Estimates, from a fitted model

For each compound: ML-estimated direct gap [electronvolts]; ML-estimated Young modulus [GPa]; ML-estimated point of fusion [K]
Y₃CuSiS₇ | 2.73, 95, 1521
Cs₂PdN₂ | 1.74, 28.8, 854
Sn₀.₈In₀.₂S | 1.46, 47.5, 1024
Tl₂Hg₂.₉₇Zn₀.₀₃Se₄ | 1.54, 29.3, 777
GeIn₂Sb₂ | 0.30, 57, 705
Ca₂FeSn₂O₇ | 2.69, 147, 1783
ZnLa₃Mo₄N₁₁ | 2.03, 165, 1654
Sc₃C₆N₅ | 3.72, 80, 1352